Machine-learning estimates for known or invented materials (not simulated directly).

[ML-r2SCAN+U] CuZnO2 [Pna21]: mean atomic volume = 11.3 Å^3/atom
[ML-r2SCAN+rVV10] Cu2ZnGeTe4 [I-4], at 300 K: frequency at 50% cumulative lattice thermal conductivity = 34.0 cm⁻¹
[ML-r2SCAN] Nb3Ta3Sb2 [P-62m]: Fermi-level density of states = 0.409 per eV per atom
[ML-r2SCAN] Ni5GaSc4 [P4/mmm]: E_coh = 4.72 eV per atom
[ML-r2SCAN] Ra2MoN3 [Cmce]: density = 7.79 g/cc
[ML-r2SCAN] Ga3Sc2Rh [P4/mmm]: longitudinal speed of sound = 5.19 km/s
[ML-r2SCAN+rVV10] CdTl2GeSe4 [I-42m]: energy offset of the second conduction band from the first = 1.49 eV
[ML-r2SCAN] PdNi3YLa4 [Immm]: stiffness coefficient c13 = 41 GPa
[ML-r2SCAN+rVV10] Sr4Ba2Te3Se3 [R-3m]: hole effective mass mh* in the (001) plane = 0.65 m0
[ML-r2SCAN] Ba8In12CuO3 [Fmmm]: ħω of the lowest plasmon = 9.8 eV
[ML-r2SCAN] La4Pt3 [R-3c]: optical reflectivity R at 650 nm = 65.2 %
[ML-r2SCAN] OsSi4P4 [P1]: reflectance R (hν < Eg) = 0.324
[ML-r2SCAN+U] Mn4Ca5O9 [Cm], at 300 K: lattice thermal conductivity at a crystallite size of 100 nm = 2.80 W/mK
[ML-r2SCAN] RhPdIr3MnSc2 [I-4m2]: maximum Drude plasma frequency = 3.86 eV
[ML-r2SCAN] OsMgBa [C2/m]: interband contribution to ε2 at 2 eV = 13.0
[ML-r2SCAN] RuBaSi3 [Cmcm]: stiffness coefficient c66 = 55.0 GPa
[ML-r2SCAN] InCuMn2Sc4 [R-3m]: optical reflectivity R at 633 nm = 43.7 %
[ML-r2SCAN+U and HSE06] Mn3SeO6 [R-3]: birefringence = 0.017
[ML-r2SCAN+rVV10 shifted to the HSE06 gap] HfInAgP2S10 [P-4m2]: ideal solar cell efficiency for a 0.5 μm thick absorber with direct absorption only = 5.3 %
[ML-r2SCAN] Ru4Ca2Ge3As [Amm2]: optical reflectivity R at 650 nm = 44.0 %
[ML-r2SCAN+rVV10] SrCu2GeS4 [I222]: stiffness coefficient c66 = 25.8 GPa
[ML-r2SCAN+U] VNi3O5 [Pca2_1]: logarithmic volume derivative of the magnetic moment = 0.18
[ML-r2SCAN+rVV10] C16H10AgClN2S4 [Pc]: ΘD = 221 K
[ML-r2SCAN+rVV10] SnAs2Te4 [Pnma]: magnetization M = 0.000 μB per atom